Surrogate-model predictions

Task: estimate the surrogate HSE06 result for the Ca–K complex (Ca(Hf)–Kᵢ) in baddeleyite-type HfO₂.
Answer: binding energy (positive if they attract) (Ca_Hf(-2) + K_i(+1) → Ca_Hf–K_i(-1)) 0.82 eV